ML estimates

Calculations on trigonal silver chromium titanium selenide (Ag2Cr2TiSe6) in P-31m with ML-DFT (r2SCAN) yield an elastic shear modulus of 19.3 GPa.
Calculations on tetragonal Sr-Zn-Ag-Rh compound Sr2ZnAg5Rh in I-4 with ML-DFT (r2SCAN) yield an elastic shear modulus of 20.2 GPa.
With ML-DFT (r2SCAN), we obtain for ScNi2B2C in P4/mmm an elastic shear modulus of 93 GPa.
With ML-r²SCAN+rVV10, we obtain for tetragonal barium vanadium rhenium carbide (BaV6Re4C4) in P4/mmm an elastic shear modulus of 100 GPa.